Estimates for ideal, clean interfaces

| formula | functional | remark | work of separation [J/m2] |
|---|---|---|---|
| L12 VIr3(110) on top of cubic ZrC(100) | surrogate r2SCAN+rVV10 | - | 3.39 |
| L12 VIr3(111) on top of orthorhombic SiS2(100) | surrogate r2SCAN+rVV10 | this method failed a lab check: work of separation | 1.84 |
| fcc Rh(100) on top of kesterite Cu2ZnSnS4(100) | surrogate r2SCAN+rVV10 | this method failed a lab check: work of separation | 2.87 |
| cubic InP(100) on top of hexagonal InGaO3(11-20) | surrogate r2SCAN+rVV10 | - | 1.5 |
| D03 LaMg3(100) on top of orthorhombic Ge2ON2(110) | surrogate r2SCAN+rVV10 | this method failed a lab check: work of separation | 3.17 |
| tetragonal Ta2Ni(101) on top of cubic SrF2(110) | surrogate r2SCAN+rVV10 | this method failed a lab check: work of separation | 0.91 |
| α-Ta(110) on top of tetragonal Cs2HgO2(110) | surrogate r2SCAN+rVV10 | this method failed a lab check: work of separation | 2.58 |
| hexagonal Ti(0001) on top of spinel MgSc2S4(110) | surrogate r2SCAN+rVV10 | this method failed a lab check: work of separation | 2.23 |